Surrogate-model predictions

Calculations on a H_i interstitial beside Ta substituting for Ca in fluorite CaF2 with ML-predicted HSE06 yield an energy gain upon Ta_Ca(+1) + H_i(+1) → Ta_Ca–H_i(+2) of 0.97 eV.

Calculations on a nearest-neighbor pair of a nitrogen atom at an interstitial site and platinum on the silicon site in silicon with ML-estimated HSE06 yield an energy lowering upon pairing, Pt_Si(-1) + N_i(0) → Pt_Si–N_i(-1) of 1.62 eV.

With estimated HSE06, we obtain for a complex of Te at an O site and a V_Hf vacancy in o-HfO2 [Pca21] (remark: shallow levels aren't counted) a thermodynamic 0/-2 level above the valence band of 2.6 eV.

With surrogate HSE06, we obtain for Sc substituting for Ga in the first coordination shell of one Sb atom in place of a host Ga atom in α-GaN a binding energy, neutral complex from neutral partners of 0.04 eV.

Calculations on a F_Ge substitution paired with P substituting for Ge in Ge-I with ML-HSE06 (remark: shallow levels aren't counted) yield a -1/-2 charge-state transition energy above the VBM of 0.72 eV.

With ML-HSE06, we obtain for a nearest-neighbor pair of sulfur on the oxygen site and substitutional niobium on the beryllium sublattice in wurtzite BeO a binding energy (positive if they attract) (Nb_Be(-1) + S_O(0) → Nb_Be–S_O(-1)) of 1.2 eV.

With estimated HSE06, we obtain for the V_Zr-Fe_i complex in baddeleyite (ZrO2) (remark: shallow levels aren't counted) an energy of the +1/0 transition above the valence band top of 1.49 eV.

Calculations on the La_Ga-Na_i complex in zinc-blende GaAs [F-43m] with ML-HSE06 yield a binding energy for all-neutral constituents of 0.15 eV.

With ML-estimated HSE06, we obtain for the 0 state of Se in interstitial configuration in ZnTe (zinc-blende) a long-range migration barrier of 0.79 eV.

With surrogate HSE06, we obtain for a complex of substitutional Hf on the Cu site and C on the O sublattice at nearest-neighbour separation in cuprite Cu2O an energy lowering upon pairing, C_O(0) + Hf_Cu(+1) → C_O–Hf_Cu(+1) of 0.49 eV.

Calculations on Sn on La's site next to a vacancy of Al in rhombohedral LaAlO3 [R-3c] with surrogate HSE06 yield a binding energy (positive if they attract) (Fermi level at the valence band's top) of -0.04 eV.

With estimated HSE06, we obtain for silicon substituting for hafnium paired with interstitial nitrogen in HfZrO4 [Pc] (an ordered alloy) a binding energy (positive if they attract) (between neutral defects) of 1.13 eV.

With estimated HSE06, we obtain for Re on Al's site next to Sn on Al's site in wurtzite AlN [P63mc] a binding energy (positive if they attract) (Re_Al(-1) + Sn_Al(-1) → Re_Al–Sn_Al(-2)) of 0.31 eV.

Calculations on the -4 state of Ba_Si with a neighbouring V_Si in SiC [P63mc] (4H) with ML-predicted r2SCAN yield an energy barrier for diffusion (excluding formation) of 3.79 eV.

Calculations on Ge substituting for Ga with Sb occupying one In site as its nearest neighbour in InGaZnO4 [P2/m] (an ordered alloy) with ML-HSE06 yield a binding energy in the neutral charge state of -0.62 eV.

Calculations on the S_O-S_O pair in bixbyite In2O3 with ML-estimated HSE06 (remark: shallow levels aren't counted) yield a transition level above valence band (+6/+4) of 0.43 eV.